Neural-network predictions (not first-principles results)

[ML-r²SCAN+rVV10] HfTi6N2F [Cm]: bulk elastic modulus = 169 GPa
[ML-DFT-HSE06] TmBiTe3 [R-3m] (remark: 4f levels left out): predicted band-gap energy = 1.38 eV